Learned estimates of DFT results for real and hypothetical materials (not first-principles results)

crystal & symmetry & case & theory & remark & result \\
\hline
Os10N9 & P21/c & (100) surface & ML-DFT-r2SCAN & - & r²SCAN adsorption energy of H -0.8 eV \\
Sn3SiS8 & C2/m & - & ML-r2SCAN+rVV10, quasi-harmonic to first order & - & average linear CTE at 300 K (r2SCAN) 11 ppm/°C \\
Y3FeO6 & R-3 & - & ML-DFT-r2SCAN & - & r2SCAN-calculated ε_inf 4.3 \\
Hf3Sb/a-HfO2 interface, interfacial oxygen 4.5 nm⁻² & - & - & ML-DFT-r2SCAN & a learned potential made the glass & rigid work of separation 3.5 J/m2 \\
CuInGaO4 & P21/m & (10-3) surface & ML-DFT-r2SCAN & - & E_vac − E_VBM 5.8 eV \\
amorphous Ga38Ge14Te48 & - & - & ML-DFT-r2SCAN & a learned potential made the glass & ε(0) 17 \\
Cd in Au at 900 K & - & - & ML-DFT-r2SCAN & - & grain boundary segregation free energy -0.2 eV \\
Mn2NiGaO6 & P1 & - & ML-r2SCAN+U & without LO-TO splitting & highest optical phonon frequency at Γ 645 1/cm \\